{"compound": "Ba3Ru", "space_group": "Pnma", "method": "ML-r2SCAN meta-GGA", "interband ε2 (0.75 eV)": 30.2}
{"compound": "orthorhombic Y3Sc4Ir4", "space_group": "Immm, no. 71", "method": "ML-r2SCAN meta-GGA", "interband ε2 (0.75 eV)": 38.5}
{"compound": "cubic ScCrRhFe", "space_group": "F-43m, no. 216", "method": "ML-r2SCAN meta-GGA", "interband ε2 (0.75 eV)": 52}
{"compound": "monoclinic Y2Ru2CP2", "space_group": "C2/m, no. 12", "method": "ML-r2SCAN meta-GGA", "interband ε2 (0.75 eV)": 28.5}
{"compound": "tetragonal La2Pd3SrS4", "space_group": "P-4m2, no. 115", "method": "ML-r2SCAN meta-GGA", "interband ε2 (0.75 eV)": 4.00}
{"compound": "tetragonal Ta4VW2Sn2", "space_group": "I4/mmm, no. 139", "method": "ML-r2SCAN meta-GGA", "interband ε2 (0.75 eV)": 35.7}
{"compound": "monoclinic VWMo", "space_group": "Cm, no. 8", "method": "ML-r2SCAN meta-GGA", "interband ε2 (0.75 eV)": 43.6}
{"compound": "rhombohedral Sc2ZnAl3", "space_group": "R-3m, no. 166", "method": "ML-r2SCAN meta-GGA", "interband ε2 (0.75 eV)": 30.0}
{"compound": "tetragonal LaPt4Zn4", "space_group": "I4/mmm, no. 139", "method": "ML-r2SCAN meta-GGA", "interband ε2 (0.75 eV)": 46.0}
{"compound": "hexagonal Ga2Cu6P5Ir4W3", "space_group": "P63/mmc, no. 194", "method": "ML-r2SCAN meta-GGA", "interband ε2 (0.75 eV)": 29.3}
{"compound": "cubic PtRh2S4", "space_group": "Fd-3m, no. 227", "method": "ML-r2SCAN meta-GGA", "interband ε2 (0.75 eV)": 15.6}
{"compound": "Pt8CrGa2", "space_group": "C2/m", "method": "ML-r2SCAN meta-GGA", "interband ε2 (0.75 eV)": 70}
{"compound": "orthorhombic La4Mg6Sc2In5Bi4", "space_group": "Pmc21, no. 26", "method": "ML-r2SCAN meta-GGA", "interband ε2 (0.75 eV)": 32.2}
{"compound": "Ba3Ti5Ni5Sn3O2", "space_group": "P63/mcm", "method": "ML-r2SCAN meta-GGA", "interband ε2 (0.75 eV)": 24.1}
{"compound": "trigonal Sc3Ti3Zn3Ni2Ge3", "space_group": "P31m, no. 157", "method": "ML-r2SCAN meta-GGA", "interband ε2 (0.75 eV)": 32.6}
{"compound": "Ni4HgSb12", "space_group": "Im-3", "method": "ML-r²SCAN+rVV10", "interband ε2 (0.75 eV)": 49.6}